Machine-learning estimates, not calculations

| Compound | Theory | Remark | W_sep [J m-2] |
|---|---|---|---|
| cubic tantalum carbide (100)/cubic TiW (100) [bcc (100)] interface | ML-estimated r²SCAN+rVV10 | - | 5.2 |
| tetragonal hafnium dihydride (112)/silica (100) [I-42d] interface | ML-estimated r²SCAN+rVV10 | this method failed a lab check: work of separation | 2.5 |